Machine-learning estimates, not calculations

Within ML-estimated HSE06, As replacing an O atom paired with an In vacancy in bixbyite In2O3 is found to have a E_B (neutral) of 5.3 eV.

An As_O substitution paired with Li in place of one Zn atom in wurtzite ZnO was studied in ML-predicted HSE06, where its binding energy (Fermi level at the conduction band's bottom) equals -0.56 eV.

A nearest-neighbor pair of Ti on the Hf site and Li on the Zr site in HfZrO4 in Pc (an ordered alloy) was studied in estimated HSE06, where its binding energy (positive if they attract) (Li_Zr(-3) + Ti_Hf(-1) → Li_Zr–Ti_Hf(-4)) equals -0.31 eV.

A Mg atom occupying a Ti site beside substitutional C on the O sublattice in rutile (TiO2) was studied in ML-predicted HSE06, where its energy lowering upon pairing, C_O(-1) + Mg_Ti(-2) → C_O–Mg_Ti(-3) equals -0.33 eV.